# Learned estimates of DFT results for known or invented materials (not calculations)

| formula | symmetry | system | functional | remark | result |
|---|---|---|---|---|---|
| GaN/Mg0.1875Zn0.8125O on ZnO(0001) | - | - | ML-HSE06 + spin-orbit coupling | this method failed a lab check | barrier height for holes going from GaN to Mg0.1875Zn0.8125O 0.14 eV |
| In4AuPtY2 | Amm2, orthorhombic | - | ML-r2SCAN | - | ΔHf -0.77 eV per atom |
| Cs6Po2Se (101) | Immm, orthorhombic | - | ML-r²SCAN+rVV10 | - | surface energy per unit area 0.22 J/m^2 |
| GaNaK2O3 | C2/m, monoclinic | - | ML-r2SCAN | - | hole eff. mass 9.3 m0 |
| C12H8Br2FeN4 (111) | Pnnm, orthorhombic | from the bulk band edges | ML-r²SCAN+rVV10 | - | ionization energy 4.92 eV |
| Sn4Ni2MgCa | I4/m, tetragonal | - | ML-r2SCAN | - | elastic shear modulus 26.0 GPa |
| La6BO2Li3 | C2/m, monoclinic | - | ML-r2SCAN | - | plasma energy 2.30 eV |
| Ta4Cs6O13 | P4/mmm, tetragonal | - | an ML model of a calculation of effective masses (r²SCAN on HSE06's structure, without spin-orbit coupling) | - | average hole effective mass 3.02 m0 |
| Y3Ni2Sn4 | C2/m | - | ML-PBEsol | - | compression modulus 85 GPa |
| NiLa6Te2 | P-62m, hexagonal | - | ML-r²SCAN+rVV10, from the Fermi surface | - | mean free-carrier plasma frequency ωpl 1.99 eV |
| non-crystalline Ga21Sb30Se28Te21 | - | - | ML-HSE06 | a learned potential made the glass | predicted band gap (tail states excluded) 1.64 eV |
| YCe3Tl4Se8 | R-3m, rhombohedral | - | ML-r²SCAN+rVV10 | - | predicted Eg 0.81 eV |
| hexagonal BN (0001) on top of tetragonal SnO2 (110) | - | - | ML-r²SCAN+rVV10 with HSE06 band edges | - | barrier height for holes going from BN to SnO2 2.26 eV |
| La3Ni4Ga7 | C2/m | - | ML-r2SCAN | - | predicted Eg 0.00 eV |
| NiBe2O3 | Imm2 | temperature: 300 | ML-r2SCAN | - | Tr(κL)/3 of the isotopically pure material at 300 K (BTE, r2SCAN functional) 68 W/m-K |
| HfSiO4 covered by Hf3Pb | - | - | ML-r2SCAN | a learned potential made the glass; this method failed a lab check | effective workfunction Φ_eff 4.02 eV |